Estimates, from a fitted model

For each compound: ML-estimated elastic modulus [GPa]; ML-estimated melting point [K]; ML-estimated coefficient of thermal conductivity [W/(m K)]; ML-estimated shear modulus [GPa]; ML-estimated Debye temperature θ_D [kelvins]
TaPd | 228 2100 37.5 83 293
GaCPt (Cmcm, #63) | 173 1300 14.8 66 303
Mn-Ga-Ag-Pd compound Mn<sub>6</sub>Ga<sub>6</sub>Ag<sub>2</sub>Pd<sub>3</sub> | 108 1200 14.7 39.6 274
DySc3C3 | 158 2100 5.8 64 478
Ti-Ni-Sn compound Ti<sub>0.52</sub>Ni<sub>2</sub>Sn<sub>2.48</sub> | 141 1200 17.2 53 303
Sc<sub>1.33</sub>Yb<sub>0.67</sub>Si<sub>2</sub>O<sub>7</sub> (C2/m, #12) | 205 2100 5.2 72 589
Re<sub>3</sub>Cu<sub>9</sub>SrGe<sub>4</sub>C<sub>7</sub> | 135 1300 8.3 52 294
titanium niobium carbide (TiNb<sub>2</sub>C) | 225 2300 29.0 87 437
Cmcm SnP3O | 61 920 4.12 25.6 287
InSb0.91N0.09 | 54 800 4.12 21.8 202
Nb0.54Zr0.46 | 62 1900 13.9 23.2 196
Tm2MgGe2 | 140 1900 16.2 59 330
zirconium iron carbide (Zr<sub>0.95</sub>Fe<sub>0.05</sub>C<sub>0.87</sub>) (Fm-3m, #225) | 374 3200 22.1 156 654
Ba-Pt-Bi compound Ba<sub>2</sub>PtBi | 43.3 1400 0.84 16.3 142
titanium tungsten carbide (Ti<sub>0.5</sub>W<sub>0.5</sub>C) | 519 3100 36.4 223 688
Mn-Nb compound Mn<sub>2.51</sub>Nb<sub>0.49</sub> (P6<sub>3</sub>/mmc, #194) | 206 1600 8.5 82 423